# Output of a DFT surrogate for possibly hypothetical materials

PbSn₃Nb₄O₁₂F₄ in P1̄, (1 0 0) surface; ML-r2SCAN+rVV10; surface energy 0.40 J/m2
Ca₈Rh₃Zn₂ intermetallic in Cmmm; ML-r²SCAN; formation energy -0.28 eV/atom
ordered Li₂MgZr₀.₇₅Ti₂.₂₅O₈ in P1̄; ML-r²SCAN; shear modulus 70 GPa
BaMn(SeO₄)₂ in P1̄, at 300 K; ML-r2SCAN+U; isotopically pure lattice thermal conductivity 1.27 W/(m K)
a-Si–La–O–N (31.4 at.% Si, 8.3 at.% La, 30.1 at.% O and 30.1 at.% N); ML-r2SCAN+rVV10 (remark: a learned potential made the glass); formation energy -2.15 eV/atom
Rh(001) in contact with IrO₂(100); ML-r2SCAN+rVV10 (remark: this method failed a lab check); work of separation 3.30 J/m²
tantalum ruthenium arsenide (TaRuAs) in F4̄3m, Sn substituting for As; ML-r2SCAN with HSE06 band edges (remark: further charges may be stable); transition level above valence band (+1/0) 0.08 eV
SrCuSbF in P4/nmm; ML-r²SCAN; shear modulus 23.9 GPa
ordered In₀.₂₅Al₀.₇₅N in Cm, Sn substituting for In; ML-r2SCAN with HSE06 band edges (remark: further charges may be stable); transition level above valence band (+1/0) 3.44 eV
lithium calcium phosphide (LiCa₄P₃) in P4/mmm; ML-r2SCAN+rVV10; mean lattice thermal conductivity with one isotope of each element at 300 K by the Boltzmann equation in r2SCAN 3.7 W/(m K)
AlGeTe₃ in P3̄1m, (101̄1) surface, from the bulk band edges; ML-r2SCAN+rVV10; ionization energy 5.56 eV
Li10Ag8AsS in C2/m; ML-r²SCAN; bulk modulus 48.8 GPa